Estimates, from a fitted model

Columns: ML-estimated thermal conductivity k [W/m·K]; ML-estimated enthalpy of formation [eV per atom]; ML-estimated compression modulus [GPa]
Y4Si3O12 is 4.83 -3.7 140
Pt0.9Rh0.1 is 52 0.02 270
Tl3SbSe3 is 0.318 -0.35 19
cubic TbGeCo4 (space group F-43m) is 12.8 -0.36 150
Rb4PdTa2S8 is 0.82 -1.2 22
Co2Si3 is 25.9 -0.39 180
Mg0.48Zn0.52O (space group Fm-3m) is 8.4 -2.4 170
Ba3P2Se8 is 0.88 -1.3 32
Ho1.99Ni0.01O3 is 8.5 -3.9 150
TlGaS3 is 0.95 -0.58 28
cubic Zn0.9761Pd0.0099S0.755V0.259 (space group F-43m) is 3.93 -0.78 72
La3Al5O12 is 6.8 -3.6 150
LiTlAs4S11 is 1.10 -0.26 19
AlErYbLuSi4O14 is 4.25 -3.5 160
LiY0.9Lu0.1F4 is 4.90 -4.1 80
LiMgBi0.95Tl0.05 is 3.77 -0.50 36